Estimates, from a fitted model

For each compound: ML-estimated lattice contribution to the thermal conductivity [W/(m K)]; ML-estimated formation enthalpy [eV/atom]; ML-estimated Debye temperature [K]
Eu0.049Ca0.931Fe4Sb12.08 | 1.55 -0.19 291
Mn0.82Co0.18SbS0.81 | 2.35 -0.50 280
Rb3(Ag4O3)2 | 1.01 -0.54 156
Ba0.92Fe3.2Ru0.8Sb12.04 | 1.71 -0.22 286
Zn0.3Ga0.7P0.27S0.73 | 12.0 -0.88 322
Co2TlTa (Fm-3m) | 7.2 -0.01 271
LaSiP | 4.89 -1.11 374
AgNa3Te13 | 0.51 -0.29 152